A fitted model's guesses for known or invented materials (not first-principles results)

## Na<sub>2</sub>MgO<sub>2</sub> [P2<sub>1</sub>/c]
ML-HSE06 results
predicted bandgap: 3.9 eV